Values estimated by a neural network for materials that may not exist (not first-principles results):

lithium (100) grown on Cu2HgSiS4 (110) | ML-r²SCAN+rVV10 (remark: this method failed a lab check) | work of separation (WoS) 1.8 J m⁻²